Output of a DFT surrogate for materials that may not exist:

With ML-r2SCAN+rVV10 with HSE06 band edges, we obtain for Hg on Se's site in Mg2HgSe3 [Cc] (remark: further charges may be stable) a donor level (+1/0) above Ev of 1.6 eV.
Calculations on the point defect N_O in ScAu3O6 [P-1, no. 2] with ML-DFT-HSE06 (remark: further charges may be stable) yield a donor level (+1/0) above Ev of 0.2 eV.
With ML-DFT-HSE06, we obtain for the point defect Mg_Na in InMg2NaS4 [C2, no. 5] (remark: further charges may be stable) a donor level (+1/0) above Ev of 3.2 eV.
Calculations on Cr on Zn's site in ZnRh2O4 [Fd-3m] with ML-DFT-HSE06 (remark: further charges may be stable) yield a donor level (+1/0) above Ev of 1.4 eV.
Calculations on the point defect Pd_Cs in Pd3Cs2Se4 [Fddd, no. 70] with ML-DD-RSH-CAM (remark: further charges may be stable) yield a donor level (+1/0) above Ev of 0.3 eV.
Calculations on the point defect v_Mn in MnCuIO6 [P42/nmc, no. 137] with ML-DFT-HSE06 (remark: further charges may be stable) yield a donor level (+1/0) above Ev of 0.6 eV.
Calculations on the point defect Re_W in FeWS4 [Amm2, no. 38] with ML-r2SCAN+rVV10 with HSE06 band edges (remark: further charges may be stable) yield a donor level (+1/0) above Ev of 0.9 eV.
With ML-DFT-HSE06, we obtain for S on Mg's site in HgMgS2 [P-4m2] (remark: further charges may be stable) a donor level (+1/0) above Ev of 0.9 eV.